Properties predicted by machine learning for real and hypothetical materials (not calculations)

Ce3LaPt8 (No. 160)
functional: ML-r2SCAN meta-GGA
real dielectric function ε1(633 nm): -1.9

Mg2Sn (Fm-3m)
functional: ML-HSE06 hybrid DFT
refractive index (RI): 3.92

La4PdSn8 (Pmm2)
functional: ML-r2SCAN meta-GGA
magnetic moment per atom: 0.000 μ_B/atom

K2Li(NH2)3 (No. 84)
functional: ML-r2SCAN meta-GGA
Fröhlich polaron coupling constant for holes: 14.6